ML-HSE06 with spin-orbit coupling where it matters, over all directions predicts that rhombohedral CoO$_6$Sc$_3$ (space group No. 148) has an average electron effective mass of 4 m_e.
ML-r²SCAN predicts that a film of PtGe$_2$ on Si (001), with interfacial Hf has a specific interfacial energy of 0.4 J/m2.